ML-r²SCAN predicts that Fe1 Mn2 O2 P2 Sr2 (I4̄m2) has a magnetic polarization J of 0.003 T.

ML-r²SCAN predicts that a (110)-oriented orthorhombic copper(II) selenide surface has a scalar surface stress ½ Tr f (positive if tensile) of 0.18 N/m.

ML-r²SCAN predicts that Ca1 F6 In1 Li1 (P4₂nm) has a maximum longitudinal piezoelectric modulus e of 0.09 C/m2.

ML-r²SCAN predicts that Ba3 Fe3 Ge1 K2 Nd6 Se18 (I4/mcm) has an electron density-of-states effective mass of 4.0 mₑ.

ML-r²SCAN gives Ag1 Ca1 Ga2 La2 Zr10 (Pm) a ⟨ε2^inter⟩ (800–2500 nm) of 51.4.

ML-r2SCAN with spin–orbit coupling predicts that S3 Sn1 Te1 (P2₁/c) has a VB spin-splitting coefficient α of 0.0000 eV Å.

ML-r2SCAN+rVV10 with HSE06 band edges predicts that the F4̄3m CuI(100)/Fd3̄m Ge(100) interface has a conduction band offset ΔEc (positive if lower in the substrate) of 1.10 eV.

ML-r²SCAN predicts that B2 Ti1 W2 (Immm) has an E_coh of 7.26 eV/atom.